Properties predicted by machine learning for possibly hypothetical materials:

formula & theory & interface dipole [eV] \\
\hline
cubic AuZn (110) grown on HfO$_2$ (100) (Pca2$_1$) & ML-r²SCAN+rVV10 & 0.35 \\
cubic ScPd$_3$ (111) grown on cubic SrTiO$_3$ (110) & ML-r²SCAN+rVV10 & 0.36 \\
orthorhombic KO (111) grown on hexagonal BaAl$_2$O$_4$ (0001) & ML-r²SCAN+rVV10 & -2.47 \\
cubic KCl (100) grown on trigonal BaMg$_2$As$_2$ (0001) & ML-r²SCAN+rVV10 & -1.44 \\
tetragonal CuAlS$_2$ (101) grown on cubic GaAs (100) & ML-r²SCAN+rVV10 & 0.29 \\
P-62m Pt2Ge(10-10) on R-3m NaHF2(01-12) & ML-r²SCAN+rVV10 & 0.84 \\
cubic Cu$_3$TaSe$_4$ (110) grown on cubic ZnTe (110) & ML-r²SCAN+rVV10 & -0.13 \\
Fm-3m NaBr(100) on Pm-3m K3AuO(110) & ML-r²SCAN+rVV10 & 1.32 \\